Surrogate-model predictions

When the +3 state of diffusing In interstitials in HfO2 (polar orthorhombic) is calculated with ML-r2SCAN, the activation energy for migration is 2.11 eV. When a N atom occupying a Si site paired with a Te atom occupying a Si site in 4H-SiC is calculated with surrogate HSE06 (remark: shallow levels aren't counted), the ε(+3/+2) referenced to the valence band edge is 0.78 eV.